B4Br4Sb (space group #126), (110) facet by ML-r2SCAN+rVV10 → IP 5.93 eV
F4LiV (space group #15), (010) facet by ML-DFT (r2SCAN) → IP 5.56 eV
Ca2PoO4 (space group C2/c), (110) surface by ML-DFT (r2SCAN) → IP 4.21 eV
Ba2NiO6Pt (space group #6), (013) facet by ML-r2SCAN+rVV10 → IP 4.55 eV
Li3NaO19P6 (space group #2), (01-1) facet by ML-DFT (r2SCAN) → IP 7.79 eV
LaHO (space group Pnma), (210) surface by ML-DFT (r2SCAN) → IP 5.01 eV
CaPSe3Tl (space group #14), (100) facet by ML-r2SCAN+rVV10 → IP 5.19 eV
CsF7Mo (space group #205), (111) facet by ML-r2SCAN+rVV10 → IP 9.35 eV
Al2MgTe4 (space group #82), (100) facet by ML-r2SCAN+rVV10 → IP 5.67 eV
HfKLiTe3 (space group #11), (10-1) facet by ML-DFT (r2SCAN) → IP 3.43 eV
Br6CrEr (space group #220), (110) facet by ML-r2SCAN+rVV10 (remark: 4f levels left out) → IP 7.19 eV
barium dimolybdate (space group #57), (100) facet by ML-DFT (r2SCAN) → IP 7.46 eV